Estimates, from a fitted model

ML-estimated energy gap [eV]:
KAl2AsO11: 4.9
LiAu(IO3)4: 2.6
ZnSnSb1.8P0.2: 0.39
Ge0.36Sn0.64O2: 3.9
Zr1.86CuS3O: 1.4
La3W3.92Si0.08O16F: 4.1
InAgO3: 1.7
Y0.2Ce1.8Te3: 0.9
InAs0.95Sb0.05: 0.36
K0.96Rb0.04AsSe2: 1.8
Mg3F3BiS3: 2.1
BiOCl0.11Br0.89: 2.7
Zn0.11Mn0.89Se: 2.8
Li2AgAsS4: 2.3
Ag2Ti4Ni4Se9 [C2/m, no. 12]: 0.23
Li3.22Cr1.78TeO6: 2.5
Co0.15Ge0.85F4 [P21/c]: 4.7
NaCs2VH6: 2.8
SiC0.96N0.04: 2.6
Ag2Hg3S4: 1.8
RbSbSe1.95S0.05: 1.5
Ni0.9Co0.1Br2: 2.7
Zr0.85Ca0.15O2: 5.3
Li2Sc0.06In1.94PtS6: 1.9